Rough figures, taken from calculations and perturbed at random

| compound | symmetry | system | functional | remark | result |
|---|---|---|---|---|---|
| α-alumina | R$\bar{3}$c | nitrogen–gallium defect pair ($\mathrm{N_{O}}$–$\mathrm{Ga_{Al}}$) | approximate hybrid DFT (HSE06) | - | pair binding energy ($\mathrm{Ga_{Al}}^{0}$ + $\mathrm{N_{O}}^{+3}$ → ($\mathrm{Ga_{Al}}$–$\mathrm{N_{O}}$)$^{+3}$, energy cost of separating the pair) 0.27 eV |
| monoclinic ZrO2 | P21/c | Ge on Zr's site next to a vacancy of O | approximate hybrid DFT (HSE06) | - | pair binding energy ($\mathrm{Ge_{Zr}}^{0}$ + $\mathrm{V_{O}}^{+2}$ → ($\mathrm{Ge_{Zr}}$–$\mathrm{V_{O}}$)$^{+2}$, energy cost of separating the pair) 0.68 eV |
| 4H-silicon carbide | - | nitrogen–titanium defect pair ($\mathrm{N_{i}}$–$\mathrm{Ti_{Si}}$) | approximate hybrid DFT (HSE06) | Ti_Si–N_i can rearrange into a lower defect; N_i can rearrange into a lower defect | pair binding energy ($\mathrm{Ti_{Si}}^{0}$ + $\mathrm{N_{i}}^{-1}$ → ($\mathrm{Ti_{Si}}$–$\mathrm{N_{i}}$)$^{-1}$, energy cost of separating the pair) 1.98 eV |
| HfO2 | Pca21 | Ti on Hf's site next to interstitial H | approximate hybrid DFT (HSE06) | - | pair binding energy ($\mathrm{Ti_{Hf}}^{-2}$ + $\mathrm{H_{i}}^{-1}$ → ($\mathrm{Ti_{Hf}}$–$\mathrm{H_{i}}$)$^{-3}$, energy cost of separating the pair) -0.12 eV |
| silicon | - | oxygen–boron defect pair ($\mathrm{O_{i}}$–$\mathrm{B_{Si}}$) | approximate hybrid DFT (HSE06) | - | pair binding energy (neutral pair from neutral constituents, energy cost of separating the pair) 0.75 eV |
| zinc oxide | - | vacancy–magnesium defect pair ($\mathrm{V_{Zn}}$–$\mathrm{Mg_{Zn}}$) | approximate hybrid DFT (HSE06) | - | pair binding energy ($\mathrm{Mg_{Zn}}^{0}$ + $\mathrm{V_{Zn}}^{-2}$ → ($\mathrm{Mg_{Zn}}$–$\mathrm{V_{Zn}}$)$^{-2}$, energy cost of separating the pair) 0.06 eV |
| beta-gallium oxide | C2/m | zinc–fluorine defect pair ($\mathrm{Zn_{Ga}}$–$\mathrm{F_{O}}$) | approximate hybrid DFT (HSE06) | - | pair binding energy ($\mathrm{F_{O}}^{+1}$ + $\mathrm{Zn_{Ga}}^{-1}$ → ($\mathrm{F_{O}}$–$\mathrm{Zn_{Ga}}$)$^{0}$, energy cost of separating the pair) 0.92 eV |
| wurtzite GaN | P63mc | As on N's site next to B on Ga's site | approximate hybrid DFT (HSE06) | - | pair binding energy (neutral pair from neutral constituents, energy cost of separating the pair) 0.97 eV |
| rutile SnO2 | P42/mnm | F on O's site next to Ta on Sn's site | approximate hybrid DFT (HSE06) | - | pair binding energy (E$_F$ at the VBM, energy cost of separating the pair) -0.19 eV |
| low quartz (silica) | - | potassium–tin defect pair ($\mathrm{K_{i}}$–$\mathrm{Sn_{Si}}$) | approximate hybrid DFT (HSE06) | - | pair binding energy (E$_F$ at midgap, energy cost of separating the pair) 0.11 eV |
| diamond (carbon) | - | boron–boron defect pair ($\mathrm{B_{C}}$–$\mathrm{B_{C}}$) | approximate hybrid DFT (HSE06) | - | pair binding energy ($\mathrm{B_{C}}^{-1}$ + $\mathrm{B_{C}}^{-1}$ + 2 h⁺ → ($\mathrm{B_{C}}$–$\mathrm{B_{C}}$)$^{0}$, energy cost of separating the pair) 1.75 eV |
| aluminum nitride | - | hydrogen–zinc defect pair ($\mathrm{H_{i}}$–$\mathrm{Zn_{Al}}$) | approximate hybrid DFT (HSE06) | - | pair binding energy ($\mathrm{Zn_{Al}}^{-1}$ + $\mathrm{H_{i}}^{-1}$ → ($\mathrm{Zn_{Al}}$–$\mathrm{H_{i}}$)$^{-2}$, energy cost of separating the pair) -0.77 eV |
| zinc-blende GaAs | F-43m | vacancy of Ga next to interstitial Li | approximate hybrid DFT (HSE06) | the atom fills the vacancy; v_Ga can rearrange into a lower defect | pair binding energy (E$_F$ at the CBM, energy cost of separating the pair) 2.37 eV |
| HfZrO4 | Pc | Al on Zr's site next to Si on Hf's site, an ordered alloy | approximate hybrid DFT (HSE06) | some electrons of Al_Zr–Si_Hf(-3) may be the host's own; some electrons of Si_Hf(-2) may be the host's own | pair binding energy ($\mathrm{Al_{Zr}}^{-1}$ + $\mathrm{Si_{Hf}}^{-2}$ → ($\mathrm{Al_{Zr}}$–$\mathrm{Si_{Hf}}$)$^{-3}$, energy cost of separating the pair) -0.22 eV |
| h-boron nitride | P6$_3$/mmc | carbon–aluminum defect pair ($\mathrm{C_{N}}$–$\mathrm{Al_{B}}$) | approximate hybrid DFT (HSE06) | - | pair binding energy ($\mathrm{Al_{B}}^{0}$ + $\mathrm{C_{N}}^{0}$ → ($\mathrm{Al_{B}}$–$\mathrm{C_{N}}$)$^{0}$, energy cost of separating the pair) -0.59 eV |
| zinc-blende Si$_{0.5}$Ge$_{0.5}$ | F$\bar{4}$3m | phosphorus–gallium defect pair ($\mathrm{P_{Si}}$–$\mathrm{Ga_{Si}}$), an ordered alloy | approximate hybrid DFT (HSE06) | Ga_Si–P_Si(0) can rearrange into a lower defect; P_Si(+1) can rearrange into a lower defect | pair binding energy ($\mathrm{Ga_{Si}}^{-1}$ + $\mathrm{P_{Si}}^{+1}$ → ($\mathrm{Ga_{Si}}$–$\mathrm{P_{Si}}$)$^{0}$, energy cost of separating the pair) 0.21 eV |
| beta-silicon nitride | - | hydrogen–phosphorus defect pair ($\mathrm{H_{i}}$–$\mathrm{P_{Si}}$) | approximate hybrid DFT (HSE06) | - | pair binding energy (neutral pair from neutral constituents, energy cost of separating the pair) 3.7 eV |